Estimates, from a fitted model

Columns: ML-estimated point of fusion [K]; ML-estimated Hill shear modulus [GPa]; ML-estimated total thermal conductivity [W m⁻¹ K⁻¹]; ML-estimated Young's modulus E [GPa]; ML-estimated Debye temperature [kelvins]
YPtGa$_{0.6}$Al$_{0.4}$ | 1790, 38.7, 14.0, 106, 243
Na$_3$ScI$_6$ | 798, 6.8, 0.68, 17.4, 136
HoGeI | 1347, 16.1, 10.1, 39.9, 167
NaSrTmIn$_2$S$_6$ | 1353, 24.7, 0.93, 63, 254
Ge$_2$La | 1536, 25.8, 13.7, 70, 245
MgAs$_2$ | 1026, 19.6, 3.98, 52, 267
Cs$_2$NdBr$_5$ | 988, 7.3, 0.433, 18.8, 128
GdTaPt | 2129, 49.3, 9.6, 133, 211
Sb$_2$Ni$_3$InSe | 1113, 38.4, 18.4, 102, 252
OSc | 2720, 108, 36.9, 265, 666
SrTeMoO$_6$ | 1222, 26.9, 1.50, 71, 302
CsPd | 802, 7.0, 1.94, 18.7, 107
SnBrCl | 506, 9.6, 0.70, 24.2, 149
La0.7Mn2.3 | 1315, 33.6, 3.46, 88, 261
MnAlGaTe$_4$ | 1131, 17.7, 2.10, 43.7, 198
Br$_2$Pt | 677, 8.7, 3.78, 22.6, 123
CuMn | 1332, 49.1, 50.0, 128, 359
TiK₂I₆ | 736, 5.6, 0.490, 14.9, 114
Pb0.3Cd0.7F2 | 1164, 28.1, 1.44, 74, 276
ZnP | 1174, 49.2, 3.11, 123, 380
GeYb | 1538, 37.3, 13.5, 94, 237
Ba$_4$Nb$_2$O$_9$ | 1969, 31.9, 1.84, 85, 303
BiCd | 454, 13.2, 10.2, 35.5, 119
Sb2Te2Ru3 | 1420, 49.4, 3.72, 129, 249